Learned estimates of DFT results for materials that may not exist (not simulated directly).

At the ML-r²SCAN+U level, MoBaF5 (C2/c) shows a distance to the next valence band of its spin of 0.069 eV. At the ML-DFT (r2SCAN) level, CuZnW2O8 (P1) shows a distance to the next valence band of its spin of 0.347 eV.